Learned estimates of DFT results for materials that may not exist (not calculations).

Hf3Ti2In4 (C2/m, no. 12) / ML-DFT (r2SCAN) / plasma energy ħω_p 2.1 eV
amorphous SiO2/HfO2 stack with an oxide layer whose cations are 75% samarium and 25% lithium / ML-DFT (r2SCAN) (remark: a learned potential made the glass; this method failed a lab check; the HfO2 is largely crystalline) / ΔVth -0.64 V
amorphous Ge11Ga12S59Te18 / ML-r2SCAN+D3 (remark: a learned potential made the glass) / predicted bandgap without tail states 1.4 eV
SiGe (28.125% Ge)/SiGe (90.625% Ge) heterostructure on a (110) Ge substrate / ML-HSE06+SOC (remark: this method failed a lab check) / hole barrier from Si0.71875Ge0.28125 into Si0.09375Ge0.90625 -0.4 eV
Pt3Ga2GeSi3 (Pmmn, no. 59) / ML-DFT (r2SCAN) / formation energy -0.5 eV per atom
Ni3SnO5 (P21/c, no. 14), migration of the O vacancy, ion charge: 2, path: the easiest / ML-HSE06 on a learned potential's paths / migration barrier Em 1.2 eV
NaSbO3/BiLuO3 heterostructure on a (001) Ba0.5Sr0.5TiO3 substrate / an ML model of a dielectric-dependent hybrid+SOC (remark: this method failed a lab check) / electron barrier from NaSbO3 into BiLuO3 2.4 eV
Sc2GeO4F2 (Pnma), Ni on Ge's site / ML-r2SCAN with HSE06 band edges (remark: further charges may be stable) / (0/-) defect level above the top of the valence band 2.1 eV
NiCu2Ag(111) surface (P4/mmm, no. 123) / an ML model of the study of adsorption in HSE06 (starting from r2SCAN's structures) / ΔE_N* (HSE06) 0.7 eV
amorphous W0.53Sr0.47O1.25N0.54 / ML-DFT (r2SCAN) (remark: a learned potential made the glass) / static relative permittivity εr 12
Pd2As on N-terminated diamond(001) / ML-r2SCAN with HSE06 band edges (remark: this method failed a lab check) / φBn 3.3 eV
Y3Ga8ReC5 (Pm, no. 6) / ML-DFT (r2SCAN) / r2SCAN plasma frequency 2.8 eV
Fm-3m HoAs(100) on P63/mmc Cr2AlC(10-10) / ML-r2SCAN+rVV10 (remark: this method failed a lab check) / work of separation W_sep 1.1 J m⁻²
BeCN2 (I-42d, no. 122), Al-for-Be substitution / ML-r2SCAN with HSE06 band edges (remark: further charges may be stable) / (+/0) defect level above the top of the valence band 3.8 eV
Zn(0001)/La2O3(0001) (A-type sesquioxide type) interface / ML-r2SCAN+rVV10 with HSE06 band edges / φBn 2.1 eV
fcc Pd(100) deposited on orthorhombic IrSi(011) / ML-r2SCAN+rVV10 (remark: this method failed a lab check) / work of separation W_sep 3.9 J m⁻²
Ba3NbAl3Pt3O14F4 (C2/c, no. 15) / ML-DFT (r2SCAN) / average electron effective mass 2.3 m_0
2L-GaGeTe / ML-r2SCAN+rVV10 (remark: this method failed a lab check) / ideal work of separation 0.25 J m⁻²
NaSi (P213, no. 198), neutral Si vacancy, Si-rich / ML-DFT (r2SCAN) / formation energy 1.0 eV
amorphous Ge62In38 oxide / ML-r2SCAN+rVV10 (remark: a learned potential made the glass) / density 5.3 g/cm^3
La4Al3Si (Pmm2, no. 25) / ML-DFT (r2SCAN) / modulus of rigidity 28 GPa
Pb4Y (R-3m, no. 166) / ML-DFT (r2SCAN) / predicted energy band gap 0.0 eV
KThF5 (C2/c, no. 15) / ML-DFT (r2SCAN) / ε∞ 2.2
fcc Cu, titanium dissolved at low concentration / ML-DFT (r2SCAN) / E_sol relative to the pure solute element 0.3 eV